Surrogate-model predictions

Compound, Method, Remark, Work of separation [J/m²]
Fm-3m NaBr(100) on Pm-3m BaZrO3(100), estimated r²SCAN+rVV10, -, 0.95
orthorhombic germanium selenide (100) with a hexagonal Nb5N6(0001) overlayer, estimated r²SCAN+rVV10, this method failed a lab check: work of separation, 1.78
tetragonal AlInAs2(100) [zincblende (110)] with an orthorhombic CaAg(111) overlayer, estimated r²SCAN+rVV10, this method failed a lab check: work of separation, 1.29
P4/mcc NbTe4(100) on R-3m PtTe(0001), estimated r²SCAN+rVV10, -, 0.39
orthorhombic Ag3Sn(100) with a rhombohedral Ti8C5(01-15) overlayer, estimated r²SCAN+rVV10, -, 2.69
triclinic Te3SeO8(001) with a γ′-Cu3Al(100) overlayer, estimated r²SCAN+rVV10, this method failed a lab check: work of separation, 0.6
F-43m GaSb(100) on F-43m TiNiSn(110), estimated r²SCAN+rVV10, -, 2.08
hexagonal Zr5Ge3(10-10) with a monoclinic Pt5Se4(001) overlayer, estimated r²SCAN+rVV10, -, 3.23
orthorhombic strontium bismuth tantalate (100) with a cubic gallium phosphide (110) overlayer, estimated r²SCAN+rVV10, -, 0.95
orthorhombic CaAg(001) with a hexagonal Pt2B(0001) overlayer, estimated r²SCAN+rVV10, -, 2.92
B-terminated magnesium diboride (0001) with an Al3Sc(111) overlayer, estimated r²SCAN+rVV10, "this method has passed no lab check, and failed one on pairs that react", 4.12
fcc gold(110) with a tetragonal V3B2(110) overlayer, estimated r²SCAN+rVV10, -, 4.41
P63/mmc C(0001) on Fm-3m CsF(110), estimated r²SCAN+rVV10, this method failed a lab check: work of separation, 0.22
F-43m GaSb(111)A on R-3m KLaS2(0001), estimated r²SCAN+rVV10, -, 0.27
cubic zinc selenide (110) with a tantalum nitride (10-10) [P-62m] overlayer, estimated r²SCAN+rVV10, this method failed a lab check: work of separation, 1.65
titanium dioxide (112) [I41/amd] with a hexagonal zirconium diboride (11-20) overlayer, estimated r²SCAN+rVV10, this method failed a lab check: work of separation, 1.73